| Compound | Symmetry | System | Method | Remark | Ionisation energy [eV] |
|---|---|---|---|---|---|
| monoclinic YBi$_{3}$O$_{6}$ (100) surface | Pc, no. 7 | - | ML-r2SCAN | - | 5.01 |
| monoclinic Na$_{2}$CePuS$_{4}$ (110) surface | P2/m, no. 10 | - | ML-r2SCAN | - | 3.47 |
| cubic Cs$_{2}$SrPuO$_{6}$ (111) surface | Fm$\bar{3}$m, no. 225 | - | ML-r2SCAN+rVV10 | - | 3.41 |
| monoclinic Ba$_{2}$Mg$_{3}$F$_{10}$ (10$\bar{1}$) surface | C2/m, no. 12 | - | ML-r2SCAN+rVV10 | - | 8.35 |
| cubic HgCd$_{3}$Se$_{4}$ (110) surface | P$\bar{4}$3m, no. 215 | - | ML-r2SCAN+rVV10 | - | 5.87 |
| rhombohedral LiDySe$_{2}$ (0001) surface | R$\bar{3}$m, no. 166 | - | ML-r2SCAN | 4f levels left out | 4.65 |
| monoclinic CaLaY$_{3}$Si$_{3}$O$_{13}$ (20$\bar{1}$) surface | P2$_{1}$, no. 4 | - | ML-r2SCAN | - | 5.99 |
| cubic Na$_{2}$AuBi (111) surface | Fm$\bar{3}$m, no. 225 | - | ML-r2SCAN+rVV10 | - | 3.09 |
| orthorhombic Ba$_{2}$ScInS$_{5}$ (010) surface | Cmc2$_{1}$, no. 36 | - | ML-r2SCAN+rVV10 | - | 5.77 |
| Mg6GeO8 | Cmcm | (023) surface | ML-r2SCAN | - | 5.66 |
| orthorhombic LiSi$_{2}$As$_{3}$ (110) surface | Cmc2$_{1}$, no. 36 | - | ML-r2SCAN | - | 5.21 |
| Cs2Ce2US6(130) surface | C2/m | - | ML-r2SCAN+rVV10 | - | 3.15 |